At the ML-r2SCAN+U level, BaMnSi2O6 (C2/c, #15) shows a κ_min of 1.32 W/(m K).
At the ML-r2SCAN meta-GGA level, Y4Mg2Ti5P2N6 (P4/mmm, #123) (remark: probably metallic, and in good metals electrons carry most of the heat) shows a κ_min of 1.55 W/(m K).
At the ML-r2SCAN+U level, Mg2AlZrO5 (P-1, #2) shows a κ_min of 1.98 W/(m K).
According to ML-r2SCAN meta-GGA, HfNiPdAl (P-3m1, #164) (remark: probably metallic, and in good metals electrons carry most of the heat) has a κ_min of 0.91 W/(m K).
At the ML-r2SCAN meta-GGA level, Mg4MoAu (I422, #97) (remark: probably metallic, and in good metals electrons carry most of the heat) shows a κ_min of 0.764 W/(m K).
At the ML-r2SCAN meta-GGA level, V5C11 (P4/mmm, #123) (remark: probably metallic, and in good metals electrons carry most of the heat) shows a κ_min of 2.97 W/(m K).
According to ML-r2SCAN+rVV10, Ba2Li2S3 (C2/m, #12) has a κ_min of 0.637 W/(m K).
According to ML-r2SCAN meta-GGA, TbRuGe (Pnma) (remark: probably metallic, and in good metals electrons carry most of the heat) has a κ_min of 0.719 W/(m K).
At the ML-r2SCAN meta-GGA level, Co2RhTe4 (Fd-3m) (remark: probably metallic, and in good metals electrons carry most of the heat) shows a κ_min of 0.631 W/(m K).
At the ML-r2SCAN meta-GGA level, HfCo2Si2 (I4/mmm, #139) (remark: probably metallic, and in good metals electrons carry most of the heat) shows a κ_min of 1.38 W/(m K).
At the ML-r2SCAN meta-GGA level, VMnPdIr (Pmmm) (remark: probably metallic, and in good metals electrons carry most of the heat) shows a κ_min of 1.01 W/(m K).
According to ML-r2SCAN meta-GGA, Ca4Fe2Ge2Pd3 (P31m, #157) (remark: probably metallic, and in good metals electrons carry most of the heat) has a κ_min of 0.626 W/(m K).
According to ML-r2SCAN meta-GGA, La2CuCl2 (C2/m, #12) (remark: probably metallic, and in good metals electrons carry most of the heat) has a κ_min of 0.415 W/(m K).
According to ML-r2SCAN+rVV10, Ti3HgP4Se (Cm) (remark: probably metallic, and in good metals electrons carry most of the heat) has a κ_min of 0.90 W/(m K).
According to ML-r2SCAN meta-GGA, RuCu3Al6 (P3m1) (remark: probably metallic, and in good metals electrons carry most of the heat) has a κ_min of 1.40 W/(m K).
At the ML-r2SCAN+rVV10 level, Ba5ZnGa2Sb6 (P-1, #2) shows a κ_min of 0.362 W/(m K).
According to ML-r2SCAN meta-GGA, Ba12Ta9Cu4Ru8O27 (Cc, #9) (remark: probably metallic, and in good metals electrons carry most of the heat) has a κ_min of 0.91 W/(m K).
According to ML-r2SCAN+U, Li4Fe2O5 (C2/c) has a κ_min of 2.06 W/(m K).
At the ML-r2SCAN meta-GGA level, Y10Sn3Te3 (P-62m, #189) (remark: probably metallic, and in good metals electrons carry most of the heat) shows a κ_min of 0.577 W/(m K).
According to ML-r2SCAN meta-GGA, VPd6Pt2 (Fmmm, #69) (remark: probably metallic, and in good metals electrons carry most of the heat) has a κ_min of 0.85 W/(m K).
According to ML-r2SCAN meta-GGA, YHf2NbC2N2 (R-3m, #166) (remark: probably metallic, and in good metals electrons carry most of the heat) has a κ_min of 1.61 W/(m K).
At the ML-r2SCAN meta-GGA level, CScCr2N8 (Pmc2_1, #26) (remark: probably metallic, and in good metals electrons carry most of the heat) shows a κ_min of 1.90 W/(m K).
At the ML-r2SCAN meta-GGA level, NdRu2P2 (I4/mmm, #139) (remark: probably metallic, and in good metals electrons carry most of the heat) shows a κ_min of 0.98 W/(m K).
According to ML-r2SCAN+U+rVV10, Fr2Cs14V7CdI4Br28 (Pbcm, #57) has a κ_min of 0.258 W/(m K).
At the ML-r2SCAN meta-GGA level, MgNi5Zn2 (I4/mmm, #139) (remark: probably metallic, and in good metals electrons carry most of the heat) shows a κ_min of 1.24 W/(m K).
According to ML-r2SCAN meta-GGA, LaZrMo2B8 (Pmc2_1, #26) (remark: probably metallic, and in good metals electrons carry most of the heat) has a κ_min of 2.22 W/(m K).
According to ML-r2SCAN meta-GGA, VCu2Ir (P4/mmm, #123) (remark: probably metallic, and in good metals electrons carry most of the heat) has a κ_min of 1.04 W/(m K).
At the ML-r2SCAN meta-GGA level, HfTa2H3 (Cm, #8) (remark: probably metallic, and in good metals electrons carry most of the heat) shows a κ_min of 1.05 W/(m K).
At the ML-r2SCAN meta-GGA level, Na2Mn2GeS6 (Cc, #9) shows a κ_min of 0.619 W/(m K).
At the ML-r2SCAN meta-GGA level, Y2RuAl (Fm-3m) (remark: probably metallic, and in good metals electrons carry most of the heat) shows a κ_min of 0.695 W/(m K).
According to ML-r2SCAN meta-GGA, YbTi2Ta20 (Fd-3m, #227) (remark: probably metallic, and in good metals electrons carry most of the heat) has a κ_min of 0.628 W/(m K).
According to ML-r2SCAN meta-GGA, CaAlCd4Si2PdRh (I-4m2, #119) (remark: probably metallic, and in good metals electrons carry most of the heat) has a κ_min of 0.695 W/(m K).